Surrogate-model predictions for known or invented materials:

Crystal; Space group; Method; Vd
Cr2F7; Imma; ML-r2SCAN+U shifted to the HSE06 gap; 27.6
RbTa(AsO4)2; C2/m; ML-r2SCAN shifted to the HSE06 gap; 36.2
C12H8Br2N2O2Ru; Pc; ML-r2SCAN+rVV10 shifted to the HSE06 gap; 13.3
K2Ac2Yb2Hf3P4O24; P-3m1; ML-r2SCAN shifted to the HSE06 gap; 68
K12AlGa3B16O36; P2_1/m; ML-r2SCAN shifted to the HSE06 gap; 72
HgCdAsCl; Pmma; ML-r2SCAN+rVV10 shifted to the HSE06 gap; 8.4
C16H15BrN2OS; P-1; ML-r2SCAN+rVV10 shifted to the HSE06 gap; 14.9
Pb2V3F10; C2/m; ML-r2SCAN+U shifted to the HSE06 gap; 12.8
Na2PtBr4; I4/mmm; ML-r2SCAN+rVV10 shifted to the HSE06 gap; 20.8
Cu3ZnTi4O12; Im-3; ML-r2SCAN shifted to the HSE06 gap; 16.3
Si12H20OS4; P-1; ML-r2SCAN+rVV10 shifted to the HSE06 gap; 18.9
C9H10VO9Gd; P-1; ML-r2SCAN+rVV10 shifted to the HSE06 gap; 18.1
Ac2ZnS4; Pnma; ML-r2SCAN+rVV10 shifted to the HSE06 gap; 17.5
Na2MoO3(TeO3); P2_13; ML-r2SCAN shifted to the HSE06 gap; 24.5
C16H10BrNO2; P-1; ML-r2SCAN+rVV10 shifted to the HSE06 gap; 10.3
Ca2MnTaO6; P1; ML-r2SCAN+U shifted to the HSE06 gap; 18.4
BaZnF4; Pnna; ML-r2SCAN+rVV10 shifted to the HSE06 gap; 90
C7H8Bi2O2; P-1; ML-r2SCAN+rVV10 shifted to the HSE06 gap; 15.1
ThHgF6; P6/mmm; ML-r2SCAN shifted to the HSE06 gap with spin–orbit coupling; 52.4
LaLiTa2O7; I-4m2; ML-r2SCAN shifted to the HSE06 gap; 33.0
Tb2Ta3CoGe10O30; I-4; ML-r2SCAN shifted to the HSE06 gap; 35.1
Si26H30N12O8; P-1; ML-r2SCAN+rVV10 shifted to the HSE06 gap; 27.5
Na2AgP2O7; Cc; ML-r2SCAN shifted to the HSE06 gap with spin–orbit coupling; 6.4
LiBrF6; C2/m; ML-r2SCAN+rVV10 shifted to the HSE06 gap; 19.0